Task: estimate the ML-r²SCAN+rVV10 on a learned potential's paths result for vacancy-mediated Sc self-diffusion in scandium sesquitelluride (Fddd) (ion charge: 3, path: the easiest).
Answer: migration barrier 1.32 eV

Task: estimate the ML-r²SCAN on a learned potential's paths result for Cl migration by the vacancy mechanism in Sr3Si2O8Cl (C2/c) (charge: -1, path: the easiest).
Answer: migration barrier 0.85 eV